| Crystal | Functional | Remark | Work of interfacial separation [J m⁻²] |
|---|---|---|---|
| Pm-3m NiAl(111)/Fm-3m CaF2(111) stack, lattice match 2 | ML-r²SCAN+rVV10 | this method failed a lab check | 0.72 |
| Im-3m V(100)/I-42d AgInTe2(110) stack | ML-r²SCAN+rVV10 | this method failed a lab check | 2.26 |
| P-4m2 Si3Ge(210) [diamond structure (310)] on P-3m1 Li2CeN2(0001) | ML-r²SCAN+rVV10 | this method failed a lab check | 1.45 |
| F-43m BN(110)/Imma Zn2SnO4(101) [spinel (111)] stack | ML-r²SCAN+rVV10 | this method failed a lab check | 1.03 |
| F-43m GaN(110)/R3m TlGaZnO4(11-20) stack | ML-r²SCAN+rVV10 | this method failed a lab check | 1.87 |
| I4/mcm Co2B(110)/I4/mmm Ca4Sb2O(001) stack | ML-r²SCAN+rVV10 | this method failed a lab check | 1.98 |
| Fm-3m RbCl(100) on I-42d CuInSe2(110) | ML-r²SCAN+rVV10 | this method failed a lab check | 0.25 |
| Im-3m Na(110)/F-43m CdS(110) stack | ML-r²SCAN+rVV10 | this method failed a lab check | 1.02 |